Machine-learning estimates (not calculations)

Within ML-r²SCAN and r²SCAN+rVV10, Rb₂NaGaAs₂ in Ibam, orthorhombic is found to have a static relative permittivity of 11.
Within ML-r2SCAN, FeHfP metallic glass (atomic ratio Fe:Hf:P = 60:18:22) (remark: a learned potential made the glass) is found to have an energy of formation of -0.3 eV atom⁻¹.
Co₅NiIr₇W in Fm3̄m, cubic was studied in ML-r2SCAN, where its shear modulus G equals 144 GPa.
the (101̄0) Mn₂As surface in P6̄2m, hexagonal was studied in ML-r2SCAN, where its WF equals 4.1 eV.
Within ML-r2SCAN, V₄Mn₅Ta in P4/mmm, tetragonal is found to have a bulk modulus of 101 GPa.
Within ML-HSE06, Pu₂Hf₂AsN in P1̄, triclinic is found to have a predicted energy band gap of 0.0 eV.
Within ML-r2SCAN, the (111) surface of NiRh4AuGa2 in P4/mmm is found to have a surface energy γ of 1.9 J/m2.
Within ML-r²SCAN+rVV10 with HSE06 band edges, γ-Sr₂GeSe₄(100) on orthorhombic Si₂CN₄(100) is found to have a VBO (Sr₂GeSe₄ − Si₂CN₄) of 0.9 eV.